RbRh(PO4)2 in C2/m (at 300 K) was studied in ML-DFT-r2SCAN, where its isotopically pure κph equals 2.7 W/m·K. Within ML-DFT-r2SCAN, ZnGaTiN3 in P21, no. 4 (at 300 K) is found to have an isotopically pure κph of 37 W/m·K. RbBiTe2 in P63/mmc, no. 194 was studied in ML-r2SCAN+rVV10, where its average lattice thermal conductivity κL at 300 K without isotope scattering (Boltzmann transport equation, r2SCAN) equals 1.2 W/m·K. Mo(PO4)F in C2/m, no. 12 (at 300 K) was studied in ML-r2SCAN+U, where its isotopically pure κph equals 5 W/m·K. CsMnIrH6 in P312, no. 149 (at 300 K) was studied in ML-DFT-r2SCAN, where its isotopically pure κph equals 2.5 W/m·K. Within ML-r2SCAN+rVV10, CuMg2GaS4 in Pmn21, no. 31 (at 300 K) is found to have an isotopically pure κph of 6 W/m·K. Within ML-DFT-r2SCAN, Ag2Cr2SnS6 in C2/c, no. 15 (at 300 K) is found to have an isotopically pure κph of 4 W/m·K. Ba2HgO3 in R-3m, no. 166 was studied in ML-DFT-r2SCAN, where its average lattice thermal conductivity κL at 300 K without isotope scattering (Boltzmann transport equation, r2SCAN) equals 4 W/m·K.